Learned estimates of DFT results for real and hypothetical materials (not first-principles results).

ML-r2SCAN run on Ca2Ge2Mg (space group #127), neutral Ca monovacancy, Ca-rich finished: formation enthalpy = 2.63 eV
ML-r2SCAN run on AlN2Zr3 (space group #194), neutral N monovacancy, N-rich finished: formation enthalpy = 3.90 eV
ML-r²SCAN+U run on Mg3MnO4 (space group #65), neutral O monovacancy, O-rich finished: formation enthalpy = 6.60 eV
ML-HSE06 run on CaO4Se (space group #181), neutral O monovacancy, O-rich finished: formation enthalpy = 1.46 eV
ML-r2SCAN run on Ho2PtGa3 (space group Cm), neutral Ga vacancy, Ga-rich finished: formation enthalpy = 1.78 eV
ML-r2SCAN run on CaNSr (space group #62), neutral N monovacancy, N-rich finished: formation enthalpy = 2.86 eV
ML-r2SCAN run on CoNSn (space group #62), neutral N monovacancy, N-rich finished: formation enthalpy = 0.69 eV
ML-r²SCAN+rVV10 run on BaLiS3Y (space group #63), neutral Li monovacancy, Li-rich finished: formation enthalpy = 3.57 eV